According to ML-r²SCAN+rVV10, Nb2NiAsS4 [Cmcm, orthorhombic] has a predicted band-gap energy of 0.00 eV.

According to an ML model of a learned potential, a-Si29.2Ti8.2O37.5N25 has a mass density ρm of 2.88 g/cm³.

According to ML-r2SCAN, InAl3P4 [P-43m, cubic] has a direction-averaged coefficient of linear thermal expansion (CLTE) at 300 K of 3.9 ppm/K.

According to ML-r²SCAN+rVV10, Hf3Th7Mo7N16(110) [P4/mmm, tetragonal] has a workfunction of 3.17 eV.

At the ML-r²SCAN+rVV10 level, ML GaS contacted by Mo(111) shows an unrelaxed work of adhesion of 2.59 J m⁻².

At the ML-r²SCAN+rVV10 with HSE06 band edges level, ML MoS2 contacted by Pt(111) (remark: this method failed a lab check) shows an electron barrier height of 0.88 eV.

According to ML-r²SCAN+rVV10, Cs12Cd9S2I26 [Cm, monoclinic] has a me* of 0.43 m_e.

At the ML-r2SCAN level, Mg3TlInHgS7 [P2_1, monoclinic] (remark: without LO-TO splitting) shows a top zone-centre optical mode of 364 1/cm.